The numbers that follow are not calculations or measurements: all are machine-learned estimates of what the specified method would give. Some random noise has been added.

As for the Au(001)/In2O3(110) (bixbyite structure) interface with a sheet density of 1.4e15 O atoms per cm² (remark: not checked against measurements), the relaxed work of separation with ML-predicted r2SCAN comes out at 0.2 J/m2.
The table lists the ML-predicted r2SCAN relaxed adhesion energy (work per area to split the interface, minimized over which surface keeps the impurity) for a film of CuPd(110) on rutile-type IrO2(100) with 5.9 atoms of Zr per square nanometre at the interface (remark: not checked against measurements) as about 0.87 J/m².
For the work of separation (relaxed, with the impurity staying on whichever surface gives the lower energy) for the Ni(111)/X2 oxyorthosilicate-type Y2SiO5(-111) interface with 7.9 Cl atoms per square nanometre (remark: this method failed a lab check: a work of adhesion's change between two substrates), the ML-predicted r2SCAN+rVV10 value is 0.6 J/m².
Entry for the TiN(001)/TiSi2(111) (C49 structure) stack with C at 5.8 atoms per nm² between the layers (remark: not checked against measurements): ML-predicted r2SCAN work of separation = 0.9 J/m².
Our ML-predicted r2SCAN estimate of the relaxed interfacial work of separation for Bi(0001) on Sc-ended aluminium diboride-type ScB2(0001) with H at 4.5 atoms per nm² between them (remark: not checked against measurements) is 0.92 J/m2.
For a system consisting of the Ir(001)/ruthenium diboride-type RuB2(110) junction incorporating 13.7 atoms/nm² of O (remark: this method has passed no lab check, and failed one on pairs that react), the ML-predicted r2SCAN+rVV10 relaxed separation energy per unit area is 0.72 J/m².
